Estimates, from a fitted model

Each compound, then its ML-estimated H_V [gigapascals]
Al2Hg3O6, 5.2
K0.5Li0.5, 0.12
K3SiSn3, 1.4
MgH2C, 3.4
DyTiSnPt3, 5.5
SrHoCuS3, 2.9
Ho2Fe4Ni3Ge5, 5.5
Ti0.49W0.51C, 29
GdOB4, 22
NbHo2EuS7, 3.5
AlTl2, 0.51
YO6, 2.7
YWGe, 6.9
Ta7Cu6, 6.3
TaVCrMoW, 6.7
Ga2GeO4F2, 9
HfGe2Co2, 6.7
ZrBeC, 16
Zn2B4Mo (Immm), 12
SmHfAgS4, 2.8
Sn2H, 1.5
Rb5SiSb3, 1.2
Nb2.7Al1.3, 7.6
BaNd2GeSe6, 3.3